## amorphous Co73B9Nb18
ML-r²SCAN results
remark: a learned potential made the glass
formation energy: 0.05 eV/atom

## iron-boron-phosphorus glass (83 at.% Fe, 9 at.% B and 8 at.% P)
ML-r²SCAN results
remark: a learned potential made the glass
formation energy: 0.00 eV/atom

## amorphous Ge18In9Se73
ML-r²SCAN+rVV10 results
remark: a learned potential made the glass
formation energy: -0.21 eV/atom

## amorphous Hf$_{19.9}$Lu$_{9.1}$Si$_{5.9}$O$_{65.2}$
ML-r²SCAN+rVV10 results
remark: a learned potential made the glass
formation energy: -3.61 eV/atom

## amorphous Ge54Sn11Te35
ML-r²SCAN+rVV10 results
remark: a learned potential made the glass
formation energy: 0.07 eV/atom

## amorphous Ta$_{16.1}$Ba$_{10.8}$Ge$_{4.2}$Ga$_{3.8}$O$_{65.1}$
ML-r²SCAN+rVV10 results
remark: a learned potential made the glass
formation energy: -2.93 eV/atom

## cobalt-iron-zirconium-silicon glass (50 at.% Co, 25 at.% Fe, 19 at.% Zr and 6 at.% Si)
ML-r²SCAN results
remark: a learned potential made the glass
formation energy: -0.09 eV/atom

## amorphous Al57Fe43 oxide
ML-r²SCAN+rVV10 results
remark: a learned potential made the glass
formation energy: -2.77 eV/atom

## amorphous Si46Co36Li12P6 oxide
ML-r²SCAN+rVV10 results
remark: a learned potential made the glass
formation energy: -2.54 eV/atom

## amorphous Ge9Se70S21
ML-r²SCAN+rVV10 results
remark: a learned potential made the glass
formation energy: 0.02 eV/atom

## amorphous Ta$_{13.4}$La$_{9}$Nb$_{8.7}$O$_{68.8}$
ML-r²SCAN+rVV10 results
remark: a learned potential made the glass
formation energy: -3.23 eV/atom

## amorphous arsenic-antimony-selenium (51 at.% As, 17 at.% Sb and 32 at.% Se)
ML-r²SCAN+rVV10 results
remark: a learned potential made the glass
formation energy: 0.02 eV/atom

## aluminum-chromium-boron glass (80 at.% Al, 4 at.% Cr and 16 at.% B)
ML-r²SCAN results
remark: a learned potential made the glass
formation energy: 0.10 eV/atom

## amorphous bismuth-germanium-tellurium (61 at.% Bi, 6 at.% Ge and 33 at.% Te)
ML-r²SCAN+rVV10 results
remark: a learned potential made the glass
formation energy: -0.03 eV/atom

## amorphous In$_{27.8}$Hf$_{6.9}$Al$_{3.9}$O$_{61.4}$
ML-r²SCAN+rVV10 results
remark: a learned potential made the glass
formation energy: -2.31 eV/atom

## amorphous tungsten-aluminum-nitrogen (53 at.% W, 10 at.% Al and 37 at.% N, density 2.723 g/cm³)
ML-r²SCAN+rVV10 results
remark: a learned potential made the glass
formation energy: -0.06 eV/atom

## amorphous Si$_{37.2}$La$_{2.8}$O$_{22.8}$N$_{37.2}$
ML-r²SCAN+rVV10 results
remark: a learned potential made the glass
formation energy: -1.77 eV/atom

## amorphous Hf40B32Zr28 oxynitride with 8% N
ML-r²SCAN+rVV10 results
remark: a learned potential made the glass
formation energy: -3.19 eV/atom

## amorphous chromium-boron-carbon-nitrogen (7 at.% Cr, 23 at.% B, 35 at.% C and 35 at.% N, density 2.765 g/cm³)
ML-r²SCAN+rVV10 results
remark: a learned potential made the glass
formation energy: -0.24 eV/atom

## amorphous Si59Mg31Ge10 oxide
ML-r²SCAN+rVV10 results
remark: a learned potential made the glass
formation energy: -2.83 eV/atom

## amorphous Al$_{26}$Y$_{14}$O$_{60}$
ML-r²SCAN+rVV10 results
remark: a learned potential made the glass
formation energy: -3.47 eV/atom

## amorphous germanium-tellurium-sulfur (58 at.% Ge, 24 at.% Te and 18 at.% S)
ML-r²SCAN+rVV10 results
remark: a learned potential made the glass
formation energy: 0.02 eV/atom

## amorphous Te$_{25}$Mg$_{7.1}$Si$_{3.6}$O$_{64.3}$
ML-r²SCAN+rVV10 results
remark: a learned potential made the glass
formation energy: -1.56 eV/atom

## iron-yttrium-cobalt-boron glass (89 at.% Fe, 6 at.% Y, 2 at.% Co and 3 at.% B)
ML-r²SCAN results
remark: a learned potential made the glass
formation energy: 0.12 eV/atom